{"compound": "Cr1 O12 Se1 Y4", "space_group": "#15", "system": "at 300 K", "method": "ML-r2SCAN", "lattice thermal conductivity without isotope scattering [W/(m·K)]": 3.0}
{"compound": "Na2CrMo3S7O4", "space_group": "P-42m", "system": "at 300 K", "method": "ML-r2SCAN+rVV10", "lattice thermal conductivity without isotope scattering [W/(m·K)]": 2.4}
{"compound": "Sb2SiO5", "space_group": "P21/c", "system": "at 300 K", "method": "ML-r2SCAN", "lattice thermal conductivity without isotope scattering [W/(m·K)]": 1.4}
{"compound": "Mn(NbO4)F", "space_group": "P-1", "system": "at 300 K", "method": "ML-r2SCAN+U", "lattice thermal conductivity without isotope scattering [W/(m·K)]": 11}
{"compound": "KOsBeH7", "space_group": "C2/c", "system": "temperature: 300", "method": "ML-r2SCAN", "mean κ_lat at 300 K with no phonon–isotope scattering (r2SCAN phonon BTE) [W/(m·K)]": 1.8}
{"compound": "Te3 Y2", "space_group": "#115", "system": "temperature: 300", "method": "ML-r2SCAN", "mean κ_lat at 300 K with no phonon–isotope scattering (r2SCAN phonon BTE) [W/(m·K)]": 2.4}
{"compound": "Na3BeAlSn2S8", "space_group": "P21212", "system": "at 300 K", "method": "ML-r2SCAN", "lattice thermal conductivity without isotope scattering [W/(m·K)]": 1.1}
{"compound": "In1 O6 Rh1 Te1", "space_group": "#163", "system": "at 300 K", "method": "ML-r2SCAN+U", "lattice thermal conductivity without isotope scattering [W/(m·K)]": 17}